crystal, symmetry, functional, compression modulus [GPa]
ordered CdGa2Si0.5Sn0.5As4, "I-42m, No. 121", ML-r²SCAN+rVV10, 69
La3TiMnTe5, "P4mm, No. 99", ML-PBEsol, 59
BaPtGa3, "Cmcm, No. 63", ML-r²SCAN, 72
H35C32BrO6, "Pbcm, No. 57", ML-r²SCAN+rVV10, 13.0